Approximate values from a learned model for known or invented materials.

ML-r2SCAN+rVV10 with HSE06 band edges run on Sr2Ta2O7(010) (Cmcm)/TaRuSb(110) (F-43m) heterojunction finished: electron barrier from TaRuSb into Sr2Ta2O7 = -0.81 eV
ML-r2SCAN+rVV10 with HSE06 band edges run on PbS(110) (Fm-3m)/CaSnO3(001) (Pnma) heterojunction finished: electron barrier from CaSnO3 into PbS = -0.96 eV
ML-r2SCAN+rVV10 with HSE06 band edges run on CdSe(10-10) (P6_3mc)/MoO3(100) (Pnma) heterojunction finished: electron barrier from MoO3 into CdSe = 0.89 eV
ML-r2SCAN+rVV10 with HSE06 band edges run on K2S3(110) (Cmc2_1)/BaO2(001) (I4/mmm) heterojunction finished: electron barrier from BaO2 into K2S3 = -0.57 eV
ML-r2SCAN+rVV10 with HSE06 band edges run on ZrS3(001) (P2_1/m)/AlInP2(112) (P-4m2) [zincblende (110)] heterojunction finished: electron barrier from AlInP2 into ZrS3 = -1.13 eV
ML-r2SCAN+rVV10 with HSE06 band edges run on BaWO4(101) (I4_1/a)/CuGaSe2(101) (I-42d) heterojunction finished: electron barrier from CuGaSe2 into BaWO4 = 2.08 eV
ML-r2SCAN+rVV10 with HSE06 band edges run on Te(10-10) (P3_121)/TiO2(110) (Pca2_1) heterojunction finished: electron barrier from TiO2 into Te = -0.60 eV
ML-r2SCAN+rVV10 with HSE06 band edges run on Ag2SO4(011) (Fddd)/Li2CN2(101) (I4/mmm) heterojunction finished: electron barrier from Li2CN2 into Ag2SO4 = -2.28 eV
ML-r2SCAN+rVV10 with HSE06 band edges run on WSe2(0001) (P6_3/mmc)/IrP3(100) (Im-3) heterojunction finished: electron barrier from IrP3 into WSe2 = 0.24 eV
ML-r2SCAN+rVV10 with HSE06 band edges run on AlInP2(112) (P-4m2) [zincblende (110)]/ZrO2(001) (P4_2/nmc) heterojunction finished: electron barrier from ZrO2 into AlInP2 = 0.05 eV
ML-r2SCAN+rVV10 with HSE06 band edges run on Ar(100) (Fm-3m)/KNdTe2(10-14) (R-3m) heterojunction (remark: 4f levels left out) finished: electron barrier from KNdTe2 into Ar = 2.39 eV
ML-r2SCAN+rVV10 with HSE06 band edges run on TiO2(112) (I4_1/amd)/ZnSb2O6(100) (P4_2/mnm) heterojunction finished: electron barrier from ZnSb2O6 into TiO2 = 1.17 eV
ML-r2SCAN+rVV10 with HSE06 band edges run on P-4m2 AlInP2(100) [zincblende (110)] on R-3m MgB9N(0001) finished: electron barrier from MgB9N into AlInP2 = -0.09 eV
ML-r2SCAN+rVV10 with HSE06 band edges run on P4/nmm BiOI(001) on P4/nmm BiOBr(001) finished: electron barrier from BiOBr into BiOI = 0.08 eV
ML-r2SCAN+rVV10 with HSE06 band edges run on Fm-3m CaSe(100) on C2221 Y3TaO7(100) finished: electron barrier from Y3TaO7 into CaSe = -0.31 eV
ML-r2SCAN+rVV10 with HSE06 band edges run on Ag2BaS2(10-11) (P-3m1)/InSe(0001) (P-6m2) heterojunction finished: electron barrier from InSe into Ag2BaS2 = 1.61 eV
ML-r2SCAN+rVV10 with HSE06 band edges run on NaInSe2(10-14) (R-3m)/BaZrO3(100) (Pm-3m) heterojunction finished: electron barrier from BaZrO3 into NaInSe2 = -1.33 eV
ML-r2SCAN+rVV10 with HSE06 band edges run on P4/nmm LaOF(001) on Fd-3m Si(111), fit 4 finished: electron barrier from Si into LaOF = 2.10 eV
ML-r2SCAN+rVV10 with HSE06 band edges run on Ba2HfS4(001) (I4/mmm)/AgCuS(001) (Cmcm) heterojunction finished: electron barrier from AgCuS into Ba2HfS4 = -0.67 eV
ML-r2SCAN+rVV10 with HSE06 band edges run on MgS(100) (Fm-3m)/BaTe(100) (Fm-3m) heterojunction finished: electron barrier from BaTe into MgS = 0.76 eV
ML-r2SCAN+rVV10 with HSE06 band edges run on F-43m GaP(100) on P42/mnm GeO2(100) finished: electron barrier from GeO2 into GaP = 1.53 eV
ML-r2SCAN+rVV10 with HSE06 band edges run on BaAl2Te4(100) (P4/nbm)/BaZnF4(010) (Cmc2_1) heterojunction finished: electron barrier from BaZnF4 into BaAl2Te4 = -1.00 eV
ML-r2SCAN+rVV10 with HSE06 band edges run on InP(111)B (F-43m)/KAlF4(001) (P4/mbm) heterojunction finished: electron barrier from KAlF4 into InP = -3.03 eV
ML-r2SCAN+rVV10 with HSE06 band edges run on BaF2(111) (Fm-3m)/InSb(110) (F-43m) heterojunction finished: electron barrier from InSb into BaF2 = 3.29 eV
ML-r2SCAN+rVV10 with HSE06 band edges run on ZnSb(010) (Pbca)/SiB3(010) (Imma) heterojunction finished: electron barrier from SiB3 into ZnSb = -0.33 eV
ML-r2SCAN+rVV10 with HSE06 band edges run on Ba3V2O8(01-15) (R-3m)/LaBr3(10-11) (P6_3/m) heterojunction finished: electron barrier from LaBr3 into Ba3V2O8 = -0.10 eV
ML-r2SCAN+rVV10 with HSE06 band edges run on ScAlN2(010) (Pmc2_1) [wurtzite (10-10)]/PdP2O6(010) (Pmna) heterojunction finished: electron barrier from PdP2O6 into ScAlN2 = 1.39 eV
ML-r2SCAN+rVV10 with HSE06 band edges run on GdVO4(110) (I4_1/amd)/SrMoO4(001) (I4_1/a) heterojunction (remark: 4f levels left out) finished: electron barrier from SrMoO4 into GdVO4 = -0.52 eV
ML-r2SCAN+rVV10 with HSE06 band edges run on F-43m ScPdSb(110) on Fm-3m CeO2(110) finished: electron barrier from CeO2 into ScPdSb = -0.10 eV
ML-r2SCAN+rVV10 with HSE06 band edges run on ZnSe(100) (F-43m)/PdP2O6(210) (Pmna) heterojunction finished: electron barrier from PdP2O6 into ZnSe = -0.52 eV
ML-r2SCAN+rVV10 with HSE06 band edges run on SrF2(111) (Fm-3m)/KMnF3(100) (Pm-3m) heterojunction finished: electron barrier from KMnF3 into SrF2 = 0.66 eV
ML-r2SCAN+rVV10 with HSE06 band edges run on ScVO4(101) (I4_1/amd)/TiO2(101) (I4_1/amd) heterojunction finished: electron barrier from TiO2 into ScVO4 = 0.62 eV